Estimates for ideal, clean interfaces

Fm-3m CoSi2(110) on R-3m RbLuO2(10-14) was studied in ML-estimated r2SCAN+rVV10 (remark: this method failed a lab check: work of separation), where its separation work equals 0.76 J/m^2.
Within ML-estimated r2SCAN+rVV10, P-3m1 SrZn2P2(10-11) on P4/nmm BiOCl(001) is found to have a separation work of 0.48 J/m^2.
Within ML-estimated r2SCAN+rVV10, P6/mmm NbB$_{2}$(0001) grown on Pnma MoGe$_{2}$(001) is found to have a separation work of 4.45 J/m^2.
Within ML-estimated r2SCAN+rVV10, Cmc21 Rb2S3(010) on Fm-3m BaO(100) is found to have a separation work of 0.38 J/m^2.
Within ML-estimated r2SCAN+rVV10, Cmcm NiB(111) grown on Im-3m Fe(100) is found to have a separation work of 4.78 J/m^2.
Pm-3m LaPd$_{3}$(100) grown on Cmcm HfGe$_{2}$(010) was studied in ML-estimated r2SCAN+rVV10, where its separation work equals 3.31 J/m^2.
Within ML-estimated r2SCAN+rVV10, Pm-3n Cr$_{3}$Si(100) grown on P4$_{2}$/mnm MgF$_{2}$(110) (remark: this method failed a lab check: work of separation) is found to have a separation work of 0.8 J/m^2.
Within ML-estimated r2SCAN+rVV10, Cmcm VB(010) grown on Pnma BaCu$_{2}$Se$_{2}$(100) (remark: this method failed a lab check: work of separation) is found to have a separation work of 3.2 J/m^2.